Calculated results with some random noise added

- HfZrO4 [Pc, #7], Al-on-Hf substitution complexed with a missing O atom, an ordered alloy: approximate HSE transition level above valence band (+1/0) 4.61 eV
- monoclinic HfO2 [P21/c, #14], Si-on-Hf substitution complexed with a Cu interstitial: approximate HSE transition level above valence band (0/-1) 4.44 eV
- 4H-SiC, B-on-C substitution complexed with a missing Si atom: approximate HSE (remark: B_C–v_Si(0) can rearrange into a lower defect; B_C–v_Si can rearrange into a lower defect) transition level above valence band (+3/0) 0.16 eV
- θ-Al2O3 [C2/m], Si on Al's site next to a vacancy of O: approximate HSE transition level above valence band (0/-1) 6.37 eV
- hexagonal La2O3, missing O atom: approximate HSE transition level above valence band (0/-2) 5.28 eV